Crystal, Method, n-type Schottky barrier [eV]
Li(110) on Li3PO4(010) (lithiophosphate structure), ML-r²SCAN+rVV10 with HSE06 band edges, 2.4
Rh(111)/SiC(10−10) (4H type) stack, ML-r²SCAN+rVV10 with HSE06 band edges, 1.9
Pt(001)/scheelite-structured PbWO4(101) stack, ML-r²SCAN+rVV10 with HSE06 band edges, 2.6
Pb(001)/monazite-structured LaPO4(001) stack, ML-r²SCAN+rVV10 with HSE06 band edges, 3.0
Sn(100) on Ti-ended CaTiO3(010) (orthorhombic perovskite structure), ML-r²SCAN+rVV10 with HSE06 band edges, 0.3
Al(001)/rock salt-structured CaO(001) stack, ML-r²SCAN+rVV10 with HSE06 band edges, 1.8
Al(111) on ZrO2(−111) (baddeleyite structure), ML-r²SCAN+rVV10 with HSE06 band edges, 1.1
Pb(001)/rutile-structured ZnF2(110) stack, ML-r²SCAN+rVV10 with HSE06 band edges, 0.7
Ir(001) on Y2Si2O7(110) (thortveitite structure), ML-r²SCAN+rVV10 with HSE06 band edges, 2.9
Pd(111)/rock salt-structured KBr(110) stack, ML-r²SCAN+rVV10 with HSE06 band edges, 2.5
Ta(110)/spinel-structured ZnGa2O4(001) stack, ML-r²SCAN+rVV10 with HSE06 band edges, 0.3
Al3Sc(111)/rutile-structured MgF2(101) stack, ML-r²SCAN+rVV10 with HSE06 band edges, 2.7